Estimates for ideal, clean interfaces

With ML-r²SCAN+rVV10, we obtain for the HfS2 (0001)/Ag2O3 (010) interface a work of separation of 1.03 J/m².
Calculations on P42/mnm TaO2(101) on P63mc GaN(11-20) with ML-r²SCAN+rVV10 (remark: this method failed a lab check: work of separation) yield a work of separation of 2.53 J/m².